Formula & Space group & System & Functional & min(ET − EV, EC − ET) for the deepest defect level [eV] \\
\hline
ScPO4 & I4_1/amd, no. 141 & Fe interstitial (Fe_i) & ML-r2SCAN, against HSE06's band edges & 2.82 \\
BaO & Fm-3m & interstitial Cu & ML-r2SCAN, against HSE06's band edges & 0.90 \\
GaAlSb2 & R3m & Ge on Ga's site & ML-r2SCAN, against HSE06's band edges & 0.178 \\
X1-Lu2SiO5 & - & H interstitial (H_i) & ML-r2SCAN, against HSE06's band edges & 2.26 \\
Al2MgGeN4 & I-42m, no. 121 & Co interstitial (Co_i) & ML-r2SCAN, against HSE06's band edges & 1.71 \\
Be2Zn2CdS5 & C2, no. 5 & F interstitial (F_i) & ML-r2SCAN, against HSE06's band edges & 0.94 \\
NbY3O7 & Cmcm, no. 63 & vanadium replacing Y & ML-r2SCAN, against HSE06's band edges & 2.10 \\
KTl3UO5 & Cm & N on O's site & ML-r2SCAN, against HSE06's band edges & 0.84 \\
HgSr7Te8 & F-43m & interstitial Cl & ML-r2SCAN+rVV10, against HSE06's band edges & 0.69 \\
ordered PbZr0.75Ti0.25O3 & I4mm, no. 107 & Sn interstitial (Sn_i) & ML-r2SCAN, against HSE06's band edges & 0.82 \\
SnPbP4N8 & Pc, no. 7 & W replacing P (WP) & ML-r2SCAN+rVV10, against HSE06's band edges & 1.34 \\
InYO3 & Ibca, no. 73 & F interstitial (F_i) & ML-r2SCAN, against HSE06's band edges & 1.26 \\